Learned estimates of DFT results for possibly hypothetical materials:

We ran ML-r2SCAN + spin-orbit coupling on SnCs2Te3O12 (R-3m) and found that its valence spin splitting is 0.00 meV.
We ran ML-HSE06 on Ag2BaSe2 (I41/amd) and found that its reflectance below the gap is 0.162.